These calculated values have been blurred a little, so none is exact

approximate HSE06 predicts that C in place of one N atom next to Ti on the Si site in β-Si3N4 has a -1/-2 level relative to the VBM of 4.46 eV. approximate HSE06 predicts that a complex of aluminum replacing a germanium atom and a nitrogen atom occupying an oxygen site in alpha-quartz GeO2 in P3121 has a +1/0 ionization level above the VBM of 2.41 eV.